Approximate values from a learned model (not calculations):

According to ML-DFT (r2SCAN), Ca$_3$LaH$_9$ (P3m1) has a formation energy of -0.62 eV atom⁻¹.
According to an ML model of a dielectric-dependent hybrid + spin-orbit coupling, the KTaO$_3$/NaNbO$_3$ heterojunction grown on LSAT(001) (remark: this method failed a lab check) has a valence band offset (first layer relative to the second layer) of -0.05 eV.
At the ML-DFT (r2SCAN) level, amorphous Co$_2$N$_3$ (remark: a learned potential made the glass) shows a density of 5.50 g/cm^3.
At the ML-DFT (r2SCAN) level, amorphous tin indium tungsten oxide (In/(Sn+In+W) = 0.38, W/(Sn+In+W) = 0.04) (remark: a learned potential made the glass) shows a dielectric constant κ (static) of 15.5.
According to an ML model of a dielectric-dependent hybrid + spin-orbit coupling, the SrSn$_x$Ti$_{1-x}$O$_3$ (x = 0.25)/PbHfO$_3$ heterojunction grown on PrScO$_3$(001) (remark: this method failed a lab check) has a conduction band offset (second layer relative to the first layer) of 0.46 eV.
According to ML-DFT (r2SCAN), AlGaAg$_2$S$_4$ (I$\bar{4}$) has a predicted electronic band gap of 2.03 eV.
According to ML-PBEsol + spin-orbit coupling, Rh$_2$IrCu$_3$Ga$_9$ (C2/m) has a resistivity ρ at 300 K of 34.3 uOhm cm.
At the ML-r2SCAN+rVV10 level, Nb$_4$O$_5$(100) grown on CuGaSe$_2$(103) (remark: this method failed a lab check) shows an interfacial work of separation of 2.23 J m⁻².
According to ML-DFT (r2SCAN), Zn$_2$CuMo (P4/mmm) has a plasma energy of 5.09 eV.
According to ML-r2SCAN, quasi-harmonic to first order, Ca3LaIn4 (R-3m) has a r2SCAN-calculated average linear thermal expansivity at T = 300 K of 17.8 10⁻⁶/K.
According to ML-DFT (r2SCAN), Ce$_3$SrBa$_2$ (Fmmm) has a predicted electronic band gap of 0.00 eV.
At the ML-DFT (r2SCAN) level, Ag2CdSiSe4 (I-4) (at 300 K) shows a lattice thermal conductivity without isotope scattering of 0.40 W/(m K).
At the ML-r2SCAN+U level, Zn3MnO4 (P3m1) (remark: without LO-TO splitting) shows a highest phonon wavenumber at q = 0 (without LO–TO splitting) of 569 cm⁻¹.
At the ML-DFT (r2SCAN) level, MoLu$_2$O$_6$ (I4$_1$/acd) shows a m$_e$* of 4.7 m0.
According to ML-r2SCAN+rVV10 with HSE06 band edges, a beryllium interstitial defect (Be$_\text{i}$) in AgK$_2$SbS$_4$ (Pnn2) (at the allowed chemical potentials that minimize its formation energy) (remark: further charges may be stable) has an energy of defect formation with the Fermi level at the gap centre of 2.37 eV.
According to ML-DFT (r2SCAN), Os$_3$Mg on a HfO$_2$ substrate (remark: a learned potential made the glass; this method failed a lab check) has an effective workfunction Φ$_{eff}$ of 3.59 eV.